Machine-learning estimates, not calculations

estimated r2SCAN+rVV10 predicts that cubic TbHg(100) on a rhombohedral BaGeF6(10-10) substrate (remark: this method failed a lab check: work of separation) has a work of separation of 2.8 J/m².
estimated r2SCAN+rVV10 predicts that cubic Co2MnGe(110) on a cubic NiMnSb(110) substrate has a work of separation of 3.64 J/m².
estimated r2SCAN+rVV10 predicts that hexagonal Co(0001) on a cubic K2Te(110) substrate (remark: this method failed a lab check: work of separation) has a work of separation of 0.86 J/m².
estimated r2SCAN+rVV10 gives Ccce AuSn4(010) on P4/mmm Ba2Nb5O9(001) a work of separation of 1 J/m².